We used a machine-learned model to estimate what the named method would give for every value below; these are not calculations or measurements. Some random noise has been added.

Note that the ML-estimated r²SCAN dopant segregation energy for an extra H atom between lattice sites sitting between the PtGe film and the Si (111) surface (remark: an idealized interface) is -0.64 eV.
ML-estimated r²SCAN puts the interfacial dopant segregation energy for substitutional In at the interface that SiGe (100) forms with Cr (remark: an idealized interface) at -0.8 eV.
Within the ML-estimated HSE06 approximation, the defect-pair binding energy for a vacant S site in the first coordination shell of an extra S atom on the monolayer in ML MoS₂ (remark: all defects neutral) takes the value about 4.5 eV.
Question: For Sb (0001)/W₂C (111) with H at a dose of 1.0e15 cm^-2 between film and substrate (remark: this method has passed no lab check, and failed one on pairs that react), what is the relaxed separation work (lower of the values for leaving the impurity on the film or on the substrate) in ML-estimated r2SCAN+rVV10? Answer: 0.9 J m⁻².
For the work of separation (relaxed, with the impurity staying on whichever surface gives the lower energy) for CuPd (110) on Mo₂N (001) with F at 8.3 atoms per nm² where the two meet (remark: not checked against measurements), the ML-estimated r²SCAN value is 0.74 J m⁻².
Using ML-estimated HSE06, we find that the complex binding energy for neutral pair from neutral constituents (> 0 is attractive) for the complex formed by interstitial Cr and substitutional Zr on the Ti site in anatase titanium(IV) oxide is 0.5 eV.
In this work, the work of separation for an interface holding N at 3.4 atoms per nm² between Ag (111) and ZrO2-terminated BaZrO₃ (001) (remark: not checked against measurements) at the ML-estimated r²SCAN level is 0.1 J m⁻².
For a system consisting of an interface holding 10.8 C atoms per square nanometre between K (110) and MoC (10-11) (remark: not checked against measurements), the ML-estimated r²SCAN film-substrate work of separation (including relaxation, with the impurity remaining on the surface where it is more stable) is 0.9 J m⁻².
The association energy (energy released on pairing) for neutral pair from neutral constituents for As on O's site next to interstitial Ti in alpha-SnO (P4/nmm), according to ML-estimated HSE06, is 1.0 eV.
The ML-estimated r2SCAN+rVV10 result for the relaxed work of separation (cost per unit area of detaching the film, with the impurity on the more favourable face) of W (110) in contact with tetragonal zirconia-type ZrO₂ (101) across an interface containing 7.3 atoms/nm² of H (remark: this method failed a lab check: a work of adhesion's change between two substrates) is 1.3 J m⁻².
Method: ML-estimated r²SCAN; property: interfacial work of separation; structure: WO₃ (010) covered first with 3.6 atoms/nm² of S and then with Pt (001) (remark: not checked against measurements); value: 0.25 J m⁻².
The ML-estimated HSE06 prediction for the incremental interstitial binding energy of an extra Cu atom between lattice sites attached to a monovacancy with one P substituted in its first shell in diamond-cubic Ge (Fd-3m) (remark: all defects neutral) is 3.9 eV.
